Estimated by a model fitted to DFT

[estimated r²SCAN+rVV10] rock-salt TbN(100) on cubic CaS(100): work of separation = 0.6 J/m²
[estimated r²SCAN+rVV10] Pm-3m CoGa(110) on Fm-3m LaBi(100): work of separation = 1.4 J/m²
[estimated r²SCAN+rVV10] monoclinic MoO2(010) on tetragonal PbClF(001) (remark: this method failed a lab check: work of separation): work of separation = 0.3 J/m²
[estimated r²SCAN+rVV10] cubic Sc3InN(100) on cubic MnO(100) (remark: this method failed a lab check: work of separation): work of separation = 2.8 J/m²
[estimated r²SCAN+rVV10] Chevrel-phase Mo3Te4(01-12) on pyrochlore Ca2Ta2O7(110) (remark: this method failed a lab check: work of separation): work of separation = 0.6 J/m²
[estimated r²SCAN+rVV10] P4/mmm TaRu(101) on P6/mmm VB2(10-12): work of separation = 4.5 J/m²
[estimated r²SCAN+rVV10] cubic La(111) on rhombohedral Bi2Te2Se(0001) (remark: this method failed a lab check: work of separation): work of separation = 1.7 J/m²
[estimated r²SCAN+rVV10] antifluorite Rh2P(111) on cubic SiGe(110) (remark: this method failed a lab check: work of separation): work of separation = 2.5 J/m²
[estimated r²SCAN+rVV10] tetragonal Ba4Sb2O(101) on monoclinic HfSe3(001): work of separation = 0.6 J/m²
[estimated r²SCAN+rVV10] hexagonal MoC(10-10) on half-Heusler ThNiSn(110) (remark: this method failed a lab check: work of separation): work of separation = 3.3 J/m²
[estimated r²SCAN+rVV10] bcc Mo(110) on tetragonal Cu2ZnGeS4(001) (remark: this method failed a lab check: work of separation): work of separation = 2.2 J/m²
[estimated r²SCAN+rVV10] Cu(001) on IrO2(100) (rutile structure) (remark: this method has passed no lab check, and failed one on pairs that react): work of separation = 2.6 J/m²